Within ML-r²SCAN+rVV10 with HSE06 band edges, the La(001)/CaF₂(110) interface is found to have an electron barrier of 2.15 eV.
Within ML-r²SCAN+rVV10 with HSE06 band edges, the Ag(001)/La-terminated La₂SiO₅(010) interface is found to have an electron barrier of 2.52 eV.